According to ML-HSE06+SOC, the Ga0.625Al0.375N–In0.125Al0.8125Ga0.0625N heterointerface, (0001) orientation, at the in-plane lattice constant of AlN (remark: this method failed a lab check) has an Ev(Al0.375Ga0.625N) - Ev(In0.125Al0.8125Ga0.0625N) of 0.12 eV. According to ML-HSE06+SOC, the In0.3125Ga0.6875As0.75Sb0.25–Zn0.4375Cd0.5625S0.6875Te0.3125 heterointerface, (001) orientation, at the in-plane lattice constant of In0.375Ga0.625As (remark: this method failed a lab check) has an Ev(In0.3125Ga0.6875As0.75Sb0.25) - Ev(Zn0.4375Cd0.5625S0.6875Te0.3125) of 0.84 eV. According to ML-HSE06+SOC, the In0.1875Ga0.8125As0.5625P0.4375–GaP0.1875As0.8125 heterointerface, (001) orientation, at the in-plane lattice constant of GaAs (remark: this method failed a lab check) has an Ev(In0.1875Ga0.8125As0.5625P0.4375) - Ev(GaAs0.8125P0.1875) of -0.11 eV. According to ML-HSE06+SOC, the GaP0.125As0.875–Ga0.125In0.875As heterointerface, (110) orientation, at the in-plane lattice constant of GaSb (remark: this method failed a lab check) has an Ev(GaAs0.875P0.125) - Ev(In0.875Ga0.125As) of 0.23 eV. At the ML-HSE06+SOC level, GaAs/In0.3125Al0.5Ga0.1875P on InAs(110) (remark: this method failed a lab check) shows an Ev(GaAs) - Ev(In0.3125Al0.5Ga0.1875P) of 0.54 eV. At the ML-HSE06+SOC level, the Ga0.5In0.5P–Al0.375Ga0.625As0.125P0.875 heterointerface, (001) orientation, at the in-plane lattice constant of GaAs (remark: this method failed a lab check) shows an Ev(In0.5Ga0.5P) - Ev(Al0.375Ga0.625As0.125P0.875) of -0.01 eV. According to ML-HSE06+SOC, the Hg0.3125Cd0.3125Mg0.375Se–In0.75Al0.0625Ga0.1875As0.8125Sb0.1875 heterointerface, (001) orientation, at the in-plane lattice constant of GaSb (remark: this method failed a lab check) has an Ev(Hg0.3125Cd0.3125Mg0.375Se) - Ev(In0.75Al0.0625Ga0.1875As0.8125Sb0.1875) of -0.95 eV. At the ML-HSE06+SOC level, the Al0.5In0.5As–GaSb heterointerface, (001) orientation, at the in-plane lattice constant of In0.75Al0.25As (remark: this method failed a lab check) shows an Ev(In0.5Al0.5As) - Ev(GaSb) of -0.96 eV. According to ML-HSE06+SOC, the MgTe0.75Se0.25–ZnTe heterointerface, (001) orientation, at the in-plane lattice constant of ZnTe (remark: this method failed a lab check) has an Ev(MgSe0.25Te0.75) - Ev(ZnTe) of -0.73 eV. At the ML-HSE06+SOC level, the Ga0.75In0.25As–Ga0.75Al0.25As heterointerface, (110) orientation, at the in-plane lattice constant of Al0.75Ga0.25P (remark: this method failed a lab check) shows an Ev(In0.25Ga0.75As) - Ev(Al0.25Ga0.75As) of 0.30 eV. According to ML-HSE06+SOC, the AlSb–In0.0625Al0.9375As0.625Sb0.375 heterointerface, (001) orientation, at the in-plane lattice constant of InP (remark: this method failed a lab check) has an Ev(AlSb) - Ev(In0.0625Al0.9375As0.625Sb0.375) of 0.53 eV. At the ML-HSE06+SOC level, the Sn0.0625Si0.9375–Sn0.0625Ge0.9375 heterointerface, (001) orientation, at the in-plane lattice constant of Si0.5Ge0.5 (remark: this method failed a lab check) shows an Ev(Si0.9375Sn0.0625) - Ev(Ge0.9375Sn0.0625) of -0.85 eV.